Estimated by a model fitted to DFT

{"formula": "SiC", "sg": "P63mc", "case": "interstitial Cr diffusion, 4H, charge +3", "xc": "ML-estimated r2SCAN", "activation energy for migration [eV]": 3}